| Crystal | Functional | Remark | VBM of the first layer relative to the second layer [eV] |
|---|---|---|---|
| YGaO₃–BiAl₀.₅Ga₀.₅O₃ heterointerface (substrate: BaTi₀.₅Ge₀.₅O₃(001)) | an ML model of a dielectric-dependent hybrid + spin-orbit coupling | this method failed a lab check | -0.9 |